Estimated by a model fitted to DFT

Task: estimate the surrogate r2SCAN+rVV10 result for Mg(0001) on top of Al-ended 211 MAX-type Ti₂AlN(0001) (remark: this method has passed no lab check, and failed one on pairs that react).
Answer: separation work 1.55 J/m2

Task: estimate the surrogate r2SCAN+rVV10 result for a film of YGe(001) on TaSi₂(0001).
Answer: ideal work of separation (W_sep) 2.55 J/m2